Surrogate-model predictions

ML-predicted HSE06 predicts that a Ba-on-Zr substitution neighboring a Ca-on-Zr substitution in monoclinic zirconia has an E_b (energy cost of separating the pair) for Fermi level at the host's own trapped hole's level of 1.28 eV.
surrogate HSE06 predicts that substitutional Al neighboring a F interstitial defect in C (carbon) [Fd3̄m] (remark: shallow levels aren't counted) has a (-/2-) double acceptor level below the conduction band of 2.1 eV.
surrogate HSE06 gives Sn on Si's site next to interstitial Fe in diamond cubic Si [Fd-3m] an E_b (energy cost of separating the pair) for Fermi energy at the valence band edge of 0.04 eV.
ML-estimated HSE06 gives C on O's site next to interstitial N in ceria (CeO2) [Fm-3m] (remark: shallow levels aren't counted) a (7+/5+) transition level above the valence band of 0.94 eV.